Approximate values from a learned model for possibly hypothetical materials.

We ran ML-HSEsol on K3SbSe4 [I-43m] and found that its electronic permittivity is 4.26. When cubic Cu₃CdSn₄O₁₂ [#204] is calculated with ML-r2SCAN and HSE06, the electronic permittivity is 4.45.